Surrogate-model predictions

According to ML-HSE06, Ca on Al's site next to Mn on Al's site in wurtzite AlN in P63mc has a binding energy (positive if they attract) (Ca_Al(-1) + Mn_Al(-1) → Ca_Al–Mn_Al(-2)) of -0.51 eV.